Surrogate-model predictions

Task: estimate the ML-estimated HSE06 result for substitutional Cu on the Al site in the first coordination shell of the Si-on-Al substitution in theta-Al2O3 [C2/m] (remark: shallow levels aren't counted).
Answer: E(+1/0) − E_VBM 1.04 eV